Output of a DFT surrogate:

Calculations on Mo3Si on a H-terminated diamond(100) substrate with ML-r²SCAN with HSE06 band edges (remark: this method failed a lab check) yield an n-SBH of 4.89 eV.

With ML-r²SCAN with HSE06 band edges, we obtain for GaZr on an AlN(10-10) substrate (remark: this method failed a lab check) an n-SBH of 2.49 eV.

With ML-r²SCAN with HSE06 band edges, we obtain for HfGe on F-terminated diamond(001) (remark: this method failed a lab check) an n-SBH of 0.67 eV.

With ML-r²SCAN with HSE06 band edges, we obtain for Mo8P5 on a F-terminated diamond(110) substrate (remark: this method failed a lab check) an n-SBH of 0.96 eV.

Calculations on Pt3Te4 on a ZnO(0001) substrate with ML-r²SCAN with HSE06 band edges (remark: this method failed a lab check) yield an n-SBH of -0.54 eV.

Calculations on Ag3In on BeTe(110) with ML-r²SCAN with HSE06 band edges (remark: this method failed a lab check) yield an n-SBH of 1.86 eV.

With ML-r²SCAN with HSE06 band edges, we obtain for Ni3B on a H-terminated diamond(110) substrate (remark: this method failed a lab check) an n-SBH of 4.85 eV.

Calculations on NiGe on a GaN(0001) substrate with ML-r²SCAN with HSE06 band edges (remark: this method failed a lab check) yield an n-SBH of 1.18 eV.

Calculations on Ti2In5 on a 4H-SiC(0001) substrate with ML-r²SCAN with HSE06 band edges (remark: this method failed a lab check) yield an n-SBH of 1.23 eV.

With ML-r²SCAN with HSE06 band edges, we obtain for Mo3P on a GaN(10-10) substrate (remark: this method failed a lab check) an n-SBH of 0.89 eV.

With ML-r²SCAN with HSE06 band edges, we obtain for Co2Si on a GaN(10-10) substrate (remark: this method failed a lab check) an n-SBH of 1.03 eV.

Calculations on FeAl on a β-Ga2O3(001) substrate with ML-r²SCAN with HSE06 band edges (remark: this method failed a lab check) yield an n-SBH of -0.08 eV.